ML estimates for possibly hypothetical materials:

Crystal & Symmetry & System & Functional & Result \\
\hline
Ti6HgB8C & R3m & - & ML-r²SCAN & electrical resistivity at 300 K 14.3 μΩ·cm \\
NaHf10Be3Te6 & P-3m1 & (0001) surface & ML-r²SCAN+rVV10 & vacuum work function 2.17 eV \\
Cr$_3$Mn$_9$Rh$_4$ & Pmmm, orthorhombic & - & ML-r²SCAN & unscreened plasma frequency 2.91 eV \\
NaLi7Ga8O16 & C2/m & (120) surface & ML-r²SCAN & VBM depth below vacuum 5.78 eV \\